a film of tetragonal NbAs(001) on wurtz-stannite Cu2ZnSiS4(010) was studied in ML-r2SCAN+rVV10 (remark: this method failed a lab check), where its ideal work of separation equals 2.21 J/m².

FrCuF4 (P4/n) was studied in ML-r2SCAN+U, where its m_h* equals 6.7 m_0.